crystal & method & remark & n-SBH [eV] \\
\hline
ZrIr2 on Ga2AsP(001) & ML-r2SCAN with HSE06 band edges & this method failed a lab check & 0.82 \\
Er$_{3}$Si$_{5}$ on AlGaN$_{2}$(0001) & ML-r2SCAN with HSE06 band edges & this method failed a lab check; 4f levels left out & 1.46 \\
zirconium trialuminide on SiGe(110) & ML-r2SCAN with HSE06 band edges & this method failed a lab check & 0.57 \\
YPd$_{3}$ on c-BN(110) & ML-r2SCAN with HSE06 band edges & this method failed a lab check & 2.48 \\